Predictions of a model fitted to DFT for possibly hypothetical materials (not first-principles results)

One oxygen and one boron atom with their lattice sites swapped in Bi4B4O14 [P-1, triclinic] (charge: 0) was studied in ML-r2SCAN meta-GGA, where its swap energy ΔE_swap for two nearby atoms equals 5.62 eV. Within ML-r2SCAN meta-GGA, amorphous Si0.37S0.28Ga0.22Se0.13 (remark: a learned potential made the glass) is found to have an ε(0) of 11.7. Ga2Na2Te3S [C2, monoclinic] was studied in ML-G0W0 with spin-orbit coupling, where its estimated bandgap energy equals 2.95 eV. Within ML-PBE0, KReO4 (potassium perrhenate) [F-43m, cubic] (remark: without LO-TO splitting) is found to have a top zone-centre optical mode of 1030 cm^-1. Al2Sc3Fr2As9S22 [P-31c, trigonal] was studied in ML-r2SCAN+rVV10, where its heat of formation equals -0.84 eV per atom. Ga2CH2 [P-3m1] was studied in ML-r2SCAN+D4, where its heat of formation equals 0.02 eV per atom. A (111) slab of V2Ti2Hf2C3S3 [Pmm2, orthorhombic] was studied in ML-r2SCAN+rVV10, where its work function φ equals 3.76 eV. amorphous Hf75Ta25 oxide was studied in ML-r2SCAN+rVV10 (remark: a learned potential made the glass), where its Young modulus equals 138 GPa. Within ML-r2SCAN meta-GGA, Y5GeP4 [I4/m, tetragonal] is found to have a heat of formation of -1.64 eV per atom. Within ML-r2SCAN+rVV10 with HSE06 band edges, Cu(110)/single-layer WSe2 (remark: this method failed a lab check) is found to have an n-type Schottky barrier of 0.63 eV. the cesium cobalt selenide Cs7Co4Se8 [C2/c, monoclinic] was studied in ML-r2SCAN+rVV10, where its heat of formation equals -0.95 eV per atom. A (110) slab of intermetallic ZnGa4 [Im-3m, cubic] was studied in ML-RPBE, where its ΔE_O (RPBE) equals 0.15 eV. Within ML-r2SCAN with HSE06 band edges, interstitial H in KZn2(BO3)Br2 [R32] (in the growth that favours it most) (remark: further charges may be stable) is found to have a defect formation energy at mid-gap of 1.50 eV. amorphous SiO2/HfO2 with a dipole layer of Tb oxide was studied in ML-r2SCAN meta-GGA (remark: a learned potential made the glass; this method failed a lab check; the HfO2 is largely crystalline), where its threshold voltage shift equals -0.410 V. Within ML-r2SCAN+rVV10, InP(110) (F-43m)/Cu(110) (Fm-3m) (remark: this method failed a lab check) is found to have a W_sep of 2.02 J/m2. Within ML-r2SCAN meta-GGA, Ni6TiZr5As5P [P21/m, monoclinic] is found to have an estimated bandgap energy of 0.00 eV. Zn2PBr [Pban] was studied in ML-r2SCAN+rVV10, where its hole eff. mass equals 0.70 m₀. Within ML-r2SCAN with HSE06's shift, amorphous silicon boron lanthanum oxynitride (B/(Si+B+La) = 0.34, La/(Si+B+La) = 0.29, N/(N+O) = 0.44) (remark: a learned potential made the glass; this method failed a lab check) is found to have an estimated band gap energy by the Tauc method of 4.45 eV. Al2O3 covered by crystalline NbWC2 was studied in ML-r2SCAN meta-GGA (remark: a learned potential made the glass; this method failed a lab check), where its effective gate work function φ_m,eff equals 4.07 eV. Within ML-r2SCAN+rVV10 with HSE06 band edges, the BaPd(010) (Cmcm)/CoSb3(110) (Im-3) contact (remark: this method failed a lab check) is found to have an n-type Schottky barrier of 0.68 eV. RhAg4ZnZrSr2 [Pm, monoclinic] was studied in ML-r2SCAN meta-GGA, where its bare plasma frequency ω_pl equals 3.12 eV. Within ML-r2SCAN+rVV10 with HSE06 band edges, a cobalt-on-gallium substitution in Ga2AgAsSe2 [I-4m2, tetragonal] (remark: further charges may be stable) is found to have a (−1/0) charge transition level above the VBM of 0.27 eV. intermetallic SrMg3Sn [Cm, monoclinic] was studied in ML-r2SCAN meta-GGA, where its heat of formation equals -0.28 eV per atom. Within ML-r2SCAN and r2SCAN+rVV10, the rubidium lithium gallium fluoride Rb2LiGaF6 [R-3m, rhombohedral] is found to have a total (electronic + ionic) dielectric constant of 6.7.